Learned estimates of DFT results for known or invented materials:

Formula & Space group & System & Method & Remark & Result \\
\hline
Y4ZrGa4Si4 & Pm & - & ML-DFT-r2SCAN & - & electrical resistivity at 300 K 34.8 uOhm cm \\
Cu3Au(111)–Sb2Te3 monolayer interface & - & - & ML-r²SCAN+rVV10 & - & work of separation without relaxation 1.01 J m-2 \\
Pd8InSb2 & C2/m & - & ML-DFT-r2SCAN & - & bulk elastic modulus 144 GPa \\
LaYH4 & R-3m & - & ML-DFT-r2SCAN & - & shear modulus G 45.5 GPa \\
amorphous 88.3SiO2·7.3Ta2O5·4.5Y2O3 & - & - & an ML model of a learned potential & - & volumetric mass density 3.04 g/cm³ \\
Ti5Fe2SiC5 & P4/mmm & - & ML-DFT-r2SCAN & - & electrical resistivity at 300 K 39.6 uOhm cm \\
Ga13C3N12 & P-3m1 & - & ML-DFT-r2SCAN & - & shear modulus G 69 GPa \\
BL Ti2AsTe2 & - & - & ML-r²SCAN+rVV10 & this method failed a lab check & separation energy per unit area 0.371 J m-2 \\
LiMgAlP2(1 0 0) surface & F-43m & - & ML-r²SCAN+rVV10 & - & VBM depth below vacuum 4.72 eV \\
Mg6TlCd3Ga3As10 & Cc & (11-1) surface, from the bulk band edges & ML-DFT-HSE06 & - & VBM depth below vacuum 5.06 eV \\
Ti2NbAl5Co & R-3m & - & ML-DFT-r2SCAN & - & shear modulus G 95 GPa \\
Ga3Mg gate on a-ZrO2 & - & - & ML-DFT-r2SCAN & a learned potential made the glass & ideal work of separation with unrelaxed surfaces 1.54 J m-2 \\
Ba6Ga2TeO12 & Fmmm & - & ML-DFT-HSE06 & - & predicted bandgap 3.78 eV \\
Lu3FeB7 & Cmcm & - & ML-DFT-r2SCAN & - & predicted bandgap 0.00 eV \\
Ca47MnSn16O16 & I4/mmm & - & ML-DFT-HSE06 & - & predicted bandgap 0.25 eV \\
CuSiSnSeS3 & P1 & - & ML-DFT-HSE06 & - & predicted bandgap 1.67 eV \\
PtSn2 on Si(111), with segregated Zn & - & - & ML-DFT-r2SCAN & - & interfacial energy σ 0.53 J m-2 \\
Ag2Ga2SeS3 & C2 & Sb on Ga's site & ML-DFT-HSE06 & further charges may be stable & transition level ε(+1/0) measured from the VBM 1.04 eV \\
Sc2ZnAl & Fm-3m & (311) surface & ML-DFT-r2SCAN & - & specific surface energy 1.60 J m-2 \\
BiCoO3 & R3 & - & ML-DFT-r2SCAN & - & isotopically pure average lattice thermal conductivity at 300 K (r2SCAN, BTE) 4.4 W/(m K) \\
InGa2 & I4/mmm & interchange of one Ga atom and one In atom, charge: 0 & ML-DFT-r2SCAN & - & ΔE for site exchange of a nearby atom pair 0.26 eV \\
Cs4RbMgGe8 & R-3m & - & ML-r²SCAN+rVV10 & - & predicted bandgap 1.08 eV \\
cubic Cr(100)/tetragonal AlInAs2(100) [zincblende (110)] stack & - & - & ML-r²SCAN+rVV10 & this method failed a lab check & work of separation per unit area 1.90 J m-2 \\
TiO2(101) (I41/amd)/tetragonal IrO2(100) stack & - & - & ML-r²SCAN+rVV10 & this method failed a lab check & work of separation per unit area 1.57 J m-2 \\